crystal & space group & theory & bare plasma frequency ω$_{pl}$ [eV] \\
\hline
RbLa7Al16Pd7Pt & Cmcm & ML-DFT (r2SCAN) & 2.28 \\
MgAgAuGa & F-43m & ML-DFT (r2SCAN) & 7.84 \\
Ba$_2$Pt$_3$PdGe$_4$ & P-4m2 & ML-DFT (r2SCAN) & 4.22 \\
Sc$_2$InAl & P4/mmm & ML-DFT (r2SCAN) & 3.71 \\